# ML estimates

Q: What does ML-r2SCAN+rVV10 give for a cubic SrTe(100)/orthorhombic Sc2S3(001) stack (remark: this method failed a lab check)?
A: The work of separation is 0.53 J/m².

Task: estimate the ML-r2SCAN+rVV10 result for a Heusler Co2FeGa(110)/hexagonal TaSi2(10-10) stack (remark: this method failed a lab check).
Answer: work of separation 3.94 J/m²

Q: What does ML-r2SCAN+rVV10 give for a cubic CeO2(110)/hexagonal MgTe(11-20) stack (remark: this method failed a lab check)?
A: The work of separation is 1.08 J/m².

Task: estimate the ML-r2SCAN+rVV10 result for a cubic HfW2(100)/tetragonal InGaAs2(112) [zincblende (110)] stack (remark: this method failed a lab check).
Answer: work of separation 3.27 J/m²

Q: What does ML-r2SCAN+rVV10 give for an orthorhombic BaAu2P4(001)/cubic GaAs(100) stack (remark: this method failed a lab check)?
A: The work of separation is 1.36 J/m².

Task: estimate the ML-r2SCAN+rVV10 result for a cubic SrS(100)/monoclinic As2Te3(001) stack (remark: this method failed a lab check).
Answer: work of separation 0.36 J/m²

Q: What does ML-r2SCAN+rVV10 give for a cubic YSb(100)/rock-salt LiF(100) stack (remark: this method failed a lab check)?
A: The work of separation is 0.34 J/m².

Q: What does ML-r2SCAN+rVV10 give for a cubic CoSi(111)/orthorhombic PdSe2(001) stack (remark: this method failed a lab check)?
A: The work of separation is 1.76 J/m².

Q: What does ML-r2SCAN+rVV10 give for a cubic BaF2(111)/cubic CaS(100) stack (remark: this method failed a lab check)?
A: The work of separation is 0.62 J/m².

Q: What does ML-r2SCAN+rVV10 give for a tetragonal MoO2(101)/tetragonal Ta2Ni(101) stack (remark: this method failed a lab check)?
A: The work of separation is 4.28 J/m².

Q: What does ML-r2SCAN+rVV10 give for a hexagonal MoC(10-10)/cubic FeCo(110) stack (remark: this method failed a lab check)?
A: The work of separation is 5.13 J/m².

Task: estimate the ML-r2SCAN+rVV10 result for a rock-salt NaI(100)/cubic CaSe(100) stack (remark: this method failed a lab check).
Answer: work of separation 0.43 J/m²

Q: What does ML-r2SCAN+rVV10 give for a rhombohedral YOF(0001)/rhombohedral NaNO3(10-14) stack (remark: this method failed a lab check)?
A: The work of separation is 0.45 J/m².

Q: What does ML-r2SCAN+rVV10 give for a hexagonal LaCu2(10-11)/cubic Ir(110) stack (remark: this method failed a lab check)?
A: The work of separation is 4.29 J/m².

Task: estimate the ML-r2SCAN+rVV10 result for a tetragonal Sn(101)/C15 YPt2(110) stack (remark: this method failed a lab check).
Answer: work of separation 2.57 J/m²

Task: estimate the ML-r2SCAN+rVV10 result for a rhombohedral CaCN2(11-20)/tetragonal AlGaAs2(100) [zincblende (110)] stack (remark: this method failed a lab check).
Answer: work of separation 1.05 J/m²

Task: estimate the ML-r2SCAN+rVV10 result for a trigonal Cs2PtC2(10-10)/trigonal CaMg2As2(0001) stack (remark: this method failed a lab check).
Answer: work of separation 0.28 J/m²

Q: What does ML-r2SCAN+rVV10 give for a tetragonal SrWO4(001)/orthorhombic BiVO4(010) stack (remark: this method failed a lab check)?
A: The work of separation is 1.06 J/m².

Q: What does ML-r2SCAN+rVV10 give for a tetragonal CuAlS2(110)/hexagonal CrSi2(10-10) stack (remark: this method failed a lab check)?
A: The work of separation is 1.68 J/m².

Q: What does ML-r2SCAN+rVV10 give for a hexagonal NbB2(0001)/trigonal CaMg2N2(10-11) stack (remark: this method failed a lab check)?
A: The work of separation is 1.46 J/m².

Task: estimate the ML-r2SCAN+rVV10 result for a trigonal AlPO4(10-10)/wurtzite-derived Zn2PN3(100) stack (remark: this method failed a lab check).
Answer: work of separation 0.76 J/m²

Q: What does ML-r2SCAN+rVV10 give for Pm-3n V3Ge(100) on I-42d CuInSe2(110) (remark: this method failed a lab check)?
A: The work of separation is 2.35 J/m².

Q: What does ML-r2SCAN+rVV10 give for a cubic ZrO2(111)/Mn5Si3-type Y5Si3(0001) stack (remark: this method failed a lab check)?
A: The work of separation is 1.54 J/m².

Q: What does ML-r2SCAN+rVV10 give for a fcc Al(111)/trigonal GeO2(10-10) stack (remark: this method failed a lab check)?
A: The work of separation is 2.50 J/m².

Task: estimate the ML-r2SCAN+rVV10 result for P4/mbm Hf3Si2(111) on Pm-3m TlCl(110) (remark: this method failed a lab check).
Answer: work of separation 1.61 J/m²

Task: estimate the ML-r2SCAN+rVV10 result for a tetragonal HfH2(101)/hexagonal MoSe2(0001) stack (remark: this method failed a lab check).
Answer: work of separation 0.69 J/m²

Q: What does ML-r2SCAN+rVV10 give for a tetragonal AcOBr(001)/emplectite BiCuS2(001) stack (remark: this method failed a lab check)?
A: The work of separation is 0.27 J/m².

Task: estimate the ML-r2SCAN+rVV10 result for an orthorhombic Ta3S2(010)/cubic AgSbF6(100) stack (remark: this method failed a lab check).
Answer: work of separation 0.44 J/m²

Task: estimate the ML-r2SCAN+rVV10 result for a tetragonal MgF2(100)/cubic CoAl2O4(100) stack (remark: this method failed a lab check).
Answer: work of separation 2.20 J/m²

Task: estimate the ML-r2SCAN+rVV10 result for an α-V3S(101)/cubic K2SiF6(111) stack (remark: this method failed a lab check).
Answer: work of separation 0.32 J/m²

Q: What does ML-r2SCAN+rVV10 give for a hexagonal WS2(0001)/cubic BaS(100) stack (remark: this method failed a lab check)?
A: The work of separation is 0.35 J/m².

Q: What does ML-r2SCAN+rVV10 give for I-42d MgGeAs2(100) on Cmc21 Rb2Se3(110) (remark: this method failed a lab check)?
A: The work of separation is 0.58 J/m².